Estimates, from a fitted model

# ML-estimated heat of formation [eV per atom]; ML-estimated volume per atom [Å³]
ThSnO₄ (I4₁/amd) | -3.1 14.05
ThLi6P2O10 | -2.9 10.64
Fr₂PtCl₆ | -1.4 30.1
ThTi₃ | -0.04 21.0
UAu | -0.36 22.2
Mn₂UCoO₆ | -2.4 11.90
USn₂ | -0.33 25.9
Ce₂ThCo₂Si₄ | -0.8 18.75
NaCl-type AmAs | -1.5 25.5
HgPo₂Cl₆ | -0.69 28.5
NpAgS2 | -1.3 21.1
As₂STh₂ | -1.8 25.0
Y₂Pa₃F₂₁ | -4.1 14.30
ScCo₆U₃Gd₃O₂₄ | -2.7 11.67
UGe2O5 | -2.5 14.23
ClOTh | -3.3 20.1
Ce₂UN₄ | -1.7 15.35
MgNp | -0.04 25.1
Am2BO2 | -2.5 14.98
protactinium pentafluoride | -3.9 15.37
Np₂S₅ | -1.5 20.9
AmH₃ | -0.55 10.27
K₆Na₂Tb₂PuCl₁₈ | -2.3 29.3
AmCl₀.₀₄O₁.₉₆ | -3.3 13.43